Machine-learning estimates, not calculations

ML-estimated r2SCAN+rVV10 predicts that MgNb2O6(010) (Pbcn) covered by LiPd(0001) (P-6m2) (remark: this method failed a lab check: work of separation) has a work of separation W_sep of 1.71 J m⁻².

ML-estimated r2SCAN+rVV10 gives Ca4Sb2O(001) (I4/mmm) covered by Co2Si(001) (Pnma) (remark: this method failed a lab check: work of separation) a work of separation W_sep of 1.58 J m⁻².

ML-estimated r2SCAN+rVV10 gives NbIr(101) (P4/mmm) covered by CuTe(001) (Pmmn) a work of separation W_sep of 1.44 J m⁻².

ML-estimated r2SCAN+rVV10 predicts that LaCrO3(001) (Pnma) covered by Ge(110) (Fd-3m) has a work of separation W_sep of 1.51 J m⁻².

ML-estimated r2SCAN+rVV10 gives ZrSiSe(001) (P4/nmm) covered by TbMg(110) (Pm-3m) a work of separation W_sep of 1.63 J m⁻².

ML-estimated r2SCAN+rVV10 gives I-42m Cu2CdSnTe4(001) on Pm-3m RbMnF3(100) a work of separation W_sep of 0.49 J m⁻².

ML-estimated r2SCAN+rVV10 gives NaI(100) (Fm-3m) covered by AlN(10-10) (P63mc) a work of separation W_sep of 0.45 J m⁻².

ML-estimated r2SCAN+rVV10 gives Mg2Sn(111) (Fm-3m) covered by InSb(111)A (F-43m) a work of separation W_sep of 0.98 J m⁻².

ML-estimated r2SCAN+rVV10 gives IrGe(011) (Pnma) covered by MgAg(100) (Pm-3m) a work of separation W_sep of 2.44 J m⁻².

ML-estimated r2SCAN+rVV10 predicts that Pnma CoB(001) on Cmc21 Al4CO4(110) (remark: this method failed a lab check: work of separation) has a work of separation W_sep of 1.48 J m⁻².

ML-estimated r2SCAN+rVV10 gives TiAl(110) (P4/mmm) covered by Cr3C2(001) (Pnma) a work of separation W_sep of 4.55 J m⁻².

ML-estimated r2SCAN+rVV10 predicts that BiO2(100) (C2/c) covered by Si(110) (Fd-3m) has a work of separation W_sep of 3.77 J m⁻².

ML-estimated r2SCAN+rVV10 gives TaNi2(110) (I4/mmm) covered by LaRu2(100) (Fd-3m) a work of separation W_sep of 3.63 J m⁻².

ML-estimated r2SCAN+rVV10 predicts that P21/m HfS3(001) on Fm-3m PbS(110) has a work of separation W_sep of 0.33 J m⁻².

ML-estimated r2SCAN+rVV10 predicts that F-43m AlAs(110) on I-42d ZnSnAs2(110) has a work of separation W_sep of 1.72 J m⁻².

ML-estimated r2SCAN+rVV10 gives K(110) on ScPO4(100) (remark: this method failed a lab check: a work of adhesion's change between two substrates) a work of separation W_sep of 0.67 J m⁻².

ML-estimated r2SCAN+rVV10 predicts that AlAsO4(10-12) (P3121) covered by Mo5Ge3(110) (I4/mcm) (remark: this method failed a lab check: work of separation) has a work of separation W_sep of 2.94 J m⁻².

ML-estimated r2SCAN+rVV10 gives P63/mmc Re(10-11) on Pm-3m MgPd(110) a work of separation W_sep of 3.66 J m⁻².

ML-estimated r2SCAN+rVV10 predicts that Al(001) on OsO2(101) (rutile structure) (remark: this method has passed no lab check, and failed one on pairs that react) has a work of separation W_sep of 3.6 J m⁻².

ML-estimated r2SCAN+rVV10 gives LaRu2(111) (Fd-3m) covered by V3B2(100) (P4/mbm) a work of separation W_sep of 4.22 J m⁻².

ML-estimated r2SCAN+rVV10 gives TiSi(001) (Pnma) covered by HoHg(100) (Pm-3m) a work of separation W_sep of 2.73 J m⁻².

ML-estimated r2SCAN+rVV10 predicts that P63/mmc NiSb(10-11) on Fm-3m Ba2MgWO6(100) (remark: this method failed a lab check: work of separation) has a work of separation W_sep of 1.33 J m⁻².

ML-estimated r2SCAN+rVV10 predicts that Im-3m Mo(110) on Cmcm HfGe2(010) has a work of separation W_sep of 4.03 J m⁻².

ML-estimated r2SCAN+rVV10 gives F-43m GaSb(110) on P42/mnm FeGa3(101) a work of separation W_sep of 1.73 J m⁻².